The numbers that follow are not calculations or measurements: all are machine-learned estimates of what the specified method would give. Some random noise has been added.

According to surrogate HSE06, the pair binding energy (energy of the isolated neutral defects minus that of the neutral pair) for a defect pair in polar orthorhombic HfO2 with one H atom in an interstitial position next to H substituting for O equals about 2.4 eV.
Surrogate HSE06 pair stabilization energy (energy saved by combining two neutral defects into a neutral complex) for a pair of adjacent defects in monolayer MoSe2 comprising the Ga-on-Mo substitution and an extra Zn atom on the monolayer: 2.4 eV.
For the binding energy (cost of moving the two defects far apart, all species neutral) of P at a site normally held by C and Sn substituting for Si in adjacent positions in the SiC (P63mc) lattice, surrogate HSE06 yields 1.13 eV.
We report the surrogate HSE06 pair binding strength (energy by which the neutral pair lies below its separate neutral constituents) for vanadium at an interstitial site directly beside F substituting for P in GaP (F-43m) as about 1.8 eV.
For the 1NN complex of the Bi-on-N substitution with an interstitial Pt atom in Si3N4, the neutral complex binding energy expected from surrogate HSE06 is 2.0 eV.
For the nearest-neighbour configuration of Zn on the Zr sublattice and one S atom in an interstitial position in monoclinic ZrO2, we find the surrogate HSE06 association energy (energy released on pairing, with all species neutral) to be 2.70 eV.
The surrogate HSE06 binding energy (separated minus paired, all defects neutral) for SnO2 (P42/mnm) with interstitial Ru sitting right next to the S-on-O substitution is about 0.5 eV.
According to surrogate HSE06, the pair binding energy for the 1NN complex of a single Mo interstitial with the Co_i defect in ZnO (P63mc) (remark: all defects neutral) equals 2.2 eV.
System: one Pd atom in place of a host B atom adjacent to the H-on-N substitution in cubic BN; functional: surrogate HSE06; binding energy (drop in energy from two distant neutral defects to one neutral pair): about 5.2 eV.
Checked the surrogate HSE06 neutral-pair binding energy (positive when the pair is more stable than its separate neutral parts) for the first-neighbour pair formed by the V_Se defect and substitutional As on the Se site in bulk 2H-WSe2 and got about 0.3 eV.
The surrogate HSE06 neutral-pair binding energy for interstitial Fe as a nearest neighbour of the V_Al defect in AlN is about 9.3 eV.
For an adsorbed Li atom and an added S atom on top of the layer side by side in monolayer MoSe2, the association energy (energy released on pairing, with all species neutral) at the surrogate HSE06 level of theory is about 1.46 eV.
Surrogate HSE06 puts the neutral-state binding energy for the first-neighbour pair formed by one Ag atom in an interstitial position and interstitial C in rock-salt MgO at 4.69 eV.
Going by surrogate HSE06, the pair stabilization energy (energy saved by combining two neutral defects into a neutral complex) for zinc-blende GaP with substitutional Te on the P site sitting right next to Be at a site normally held by Ga should be about 2.5 eV.
The neutral-pair binding energy that surrogate HSE06 assigns to the C-on-N substitution in the first coordination shell of substitutional vanadium on the Al site in wurtzite AlN is 5.4 eV.
Surrogate HSE06 binding energy (energy released when two neutral defects form a neutral pair) for an extra Cu atom between lattice sites immediately neighbouring the Cu_Al substitutional defect in α-Al2O3: 6.32 eV.
Next is one Ru atom in place of a host Si atom and the Li interstitial on neighbouring sites in SiC (F-43m), where surrogate HSE06 puts the binding energy (separated minus paired, all defects neutral) at 1.8 eV.
We report the surrogate HSE06 neutral complex binding energy for the 1NN complex of the Na interstitial with the Zn interstitial in rhombohedral LaAlO3 as 0.83 eV.
